Machine-learning estimates for materials that may not exist.

According to ML-r2SCAN meta-GGA, Sr2AuZn in Amm2 has a 633 nm reflectance of 67.5 %.
At the ML-r2SCAN meta-GGA level, B6 Ba2 O12 Sr1 in Cc shows an electron DOS effective mass of 0.57 m₀.
At the ML-r2SCAN+rVV10 level, Al(001) in contact with NaTaO3(010) (remark: this method failed a lab check) shows a work of adhesion (limited to the metal's work of cohesion) of 0.67 J/m^2.
According to ML-r2SCAN+rVV10, Au5 Mn2 Pd5 in P-3m1 has a bulk modulus −V(∂P/∂V) of 158 GPa.